{"formula": "Sr3CaLu2TiO9", "sg": "Pbam", "xc": "ML-r2SCAN", "m_h* [m₀]": 2.51}
{"formula": "MnSiSb2", "sg": "P-1", "xc": "ML-r2SCAN", "E_form [eV/atom]": 0.01}
{"formula": "La2WO6", "sg": "P2_12_12_1", "case": "(100) facet, from the bulk band edges", "xc": "ML-HSE06", "VBM depth below vacuum [eV]": 6.59}
{"formula": "rhombohedral CuAlO2 (01-12)/Sr2Ta2O7 (010) junction", "xc": "ML-r2SCAN+rVV10", "remark": "this method failed a lab check", "ideal work of separation [J/m^2]": 0.85}
{"formula": "strontium molybdate", "sg": "I4_1/a", "case": "N incorporated on the O sublattice", "xc": "ML-r2SCAN with HSE06 band edges", "remark": "further charges may be stable", "ε(0/−) − E_v [eV]": 2.44}
{"formula": "hafnium", "sg": "P6_3/mmc", "case": "yttrium dissolved at low concentration", "xc": "ML-r2SCAN", "E_sol relative to the pure solute element [eV]": 0.64}
{"formula": "Cs2HgO2 (001) on LaVO4 (001)", "xc": "ML-r2SCAN+rVV10 with HSE06 band edges", "valence band offset E_v(Cs2HgO2) − E_v(LaVO4) [eV]": 3.34}
{"formula": "NbV2GeO6", "sg": "R3", "xc": "ML-r2SCAN+U and HSE06", "high-frequency relative permittivity": 6.83}
{"formula": "SrCdGa4O8", "sg": "Imm2", "xc": "ML-TASK", "estimated band-gap energy [eV]": 4.08}
{"formula": "SiTeSe", "sg": "P21/c", "case": "(100) surface, from the bulk band edges", "xc": "ML-HSE06", "VBM depth below vacuum [eV]": 5.88}
{"formula": "lanthanum gallate", "sg": "P6_3cm", "case": "gallium–lanthanum anti-site defect pair, charge: 0", "xc": "ML-r2SCAN", "formation energy of a close antisite pair [eV]": 2.36}
{"formula": "Ca2N in contact with diamond (001)", "xc": "ML-r2SCAN with HSE06 band edges", "remark": "this method failed a lab check", "electron Schottky barrier [eV]": 4.24}